Surrogate-model predictions

1. Pm-3m VRh3(100) on R-3m CuGaO2(01-12): surrogate r²SCAN+rVV10 (remark: this method failed a lab check: work of separation) work of separation W$_{sep}$ 2.2 J/m²
2. Cmcm Hf3AlN(001) on P63/mmc WS2(0001): surrogate r²SCAN+rVV10 (remark: this method failed a lab check: work of separation) work of separation W$_{sep}$ 1.3 J/m²
3. YPd$_3$(111) grown on Hf$_3$AlN(001): surrogate r²SCAN+rVV10 work of separation W$_{sep}$ 3.3 J/m²
4. Cmcm YSi(010) on I4/mmm Gd2BiO2(101): surrogate r²SCAN+rVV10 work of separation W$_{sep}$ 1.7 J/m²